Estimates, from a fitted model

ML-estimated elastic constant C44 [GPa]
Mn$_{1.3}$Si$_{2.7}$: 116
BaFeCo: 5.3
InAsO$_4$ (indium arsenate): 51
NiF (nickel monofluoride): 45.5
ScN$_{12}$: 7.2
Na$_{0.06}$Li$_{0.94}$I: 13.0
MgAgCoRh$_5$Si$_2$: 83
MnCoFe: 118
B$_{2.2}$Ti$_{0.8}$O$_4$ (Fd$\bar{3}$m): 96
Au$_{0.86}$Co$_{0.14}$: 45.0
Cu0.89Pd0.11: 75
Ti$_{0.92}$Ni$_{1.08}$: 44.6
CoCs$_2$F$_4$: 12.6
Zr(WS$_4$)$_2$: 15.7
B$_2$Se$_3$ (boron selenide): 11.4
IrRhNi: 169
BaAl$_3$ (Pm$\bar{3}$m): 36.9
BeGeS2: 17.8
Rh$_{0.75}$Ir$_{0.25}$: 208
CoAsO$_4$: 44.6
Pr0.94Ce0.06: 15.5
Cs$_5$Ni$_{19}$: 19.6
HAg: 23.1
Sr$_4$Al$_6$Be$_3$O$_{16}$: 68
MgNiPt3O8: 67
H$_2$PbO$_2$: 12.7
CoPt$_4$: 101
Tm$_{0.95}$Gd$_{0.05}$: 29.7
CsBaF$_3$ (Pm$\bar{3}$m): 14.2
KCdBr3: 9.1
Pt0.9Rh0.1: 88
Sr$_2$Co$_7$: 27.1